A fitted model's guesses (not simulated directly)

We ran ML-r2SCAN meta-GGA on Tl$_2$BaO$_2$ (R-3m) and found that its effective mass (holes) is 0.87 m0. When S vacancy in W7TcS16 (P-6m2) is calculated with ML-HSE06 hybrid DFT (remark: further charges may be stable), the ε(0/-1) − E$_v$ is 0.87 eV. When the Si$_{0.21875}$Ge$_{0.78125}$/Si heterojunction, strained to Si$_{0.9375}$Ge$_{0.0625}$ (001) is calculated with ML-HSE06 with spin–orbit coupling (remark: this method failed a lab check), the valence band offset of the first layer with respect to the second layer is 0.80 eV. When Pnma SrGd2O4(001) on P-3m1 CaMg2As2(0001) is calculated with ML-r2SCAN+rVV10 with HSE06 band edges (remark: 4f levels left out), the valence band offset of the film with respect to the substrate is -2.98 eV. We ran ML-r2SCAN+rVV10 on Pt$_2$AsSe (P-6m2) and found that its enthalpy of formation is -0.22 eV/atom. When Cu2MnHfS4 (C2/m) is calculated with ML-r2SCAN+rVV10, the modulus of elasticity in shear is 30.6 GPa. We ran ML-r2SCAN meta-GGA on chromium dissolved at low concentration in Pt and found that its solution energy relative to the elemental solute is -1.54 eV. When a neutral Sr monovacancy (VSr) in SrFe$_2$Sb$_2$ (P4/nmm) (μ_Sr at the Sr-rich limit) is calculated with ML-r2SCAN meta-GGA, the E$_{form}$ is 2.95 eV. We ran ML-r2SCAN meta-GGA on CsNaLiSb (P-3m1) and found that its static relative permittivity is 11.4. We ran ML-r2SCAN meta-GGA on ordered Mg$_{1.5}$Zn$_{0.5}$Pd (F-43m) and found that its Drude plasma frequency is 6.40 eV. We ran ML-r2SCAN+rVV10 on Y$_2$MgHgS$_5$ (P-3) and found that its bulk modulus K is 65 GPa. When PaCoSn (F-43m) (temperature: 300) is calculated with ML-r2SCAN meta-GGA, the κ$_L$ (avg., isotopically pure, 300 K, r2SCAN-BTE) is 10.9 W m-1 K-1. When BaSrGaF7 (P21/c) is calculated with ML-r2SCAN meta-GGA, the electronic contribution to the dielectric constant from r2SCAN is 2.27. When SrMn3O4 (Pnma) is calculated with ML-HSE06 hybrid DFT, the predicted VBM–CBM gap is 2.42 eV. When FeSnF$_7$ (P2$_1$/c) is calculated with ML-GW (G0W0 from r2SCAN), the predicted VBM–CBM gap is 6.13 eV. When a neutral Be monovacancy (VBe) in MgBe$_3$O$_4$ (Pmn2$_1$) (μ_Be at the Be-rich limit) is calculated with ML-r2SCAN meta-GGA, the E$_{form}$ is 9.04 eV. When Ca diffusing interstitially in Ca$_2$Bi$_2$O$_7$ (Imma) (ion charge: 2, path: the easiest) is calculated with ML-r2SCAN on a learned potential's paths, the E$_{mig}$ is 0.45 eV. When amorphous SiO2/HfO2 with an oxide layer of 75% Zr and 25% Ag is calculated with ML-r2SCAN meta-GGA (remark: a learned potential made the glass; this method failed a lab check; the HfO2 is largely crystalline), the V$_t$ shift is -0.425 V. When monolayer PtTe2 on Pt(110) is calculated with ML-r2SCAN+rVV10, the unrelaxed separation energy per unit area is 2.17 J m-2. We ran ML-r2SCAN+rVV10 on the (101) surface of ZrZnSe3 (Pnma) (from the bulk band edges) and found that its valence band maximum below the vacuum level is 5.58 eV. We ran ML-r2SCAN+rVV10 on a tetragonal InGaP$_2$(100) [zincblende (110)]/rhombohedral LaAlO$_3$(01-12) junction, lattice match 3 (remark: this method failed a lab check) and found that its work of interfacial separation is 1.44 J m-2. When Rh-doped Mo at 800 K is calculated with ML-r2SCAN meta-GGA, the free energy of grain boundary segregation is -1.22 eV. We ran ML-r2SCAN+rVV10 on non-crystalline tin zinc indium gallium oxide (Zn/(Sn+Zn+In+Ga) = 0.23, In/(Sn+Zn+In+Ga) = 0.14, Ga/(Sn+Zn+In+Ga) = 0.09) (remark: a learned potential made the glass) and found that its density is 6.39 g cm⁻³. We ran ML-r2SCAN+rVV10 on MnBiO$_2$I (P2$_1$/m) and found that its effective mass (holes) is 1.70 m0.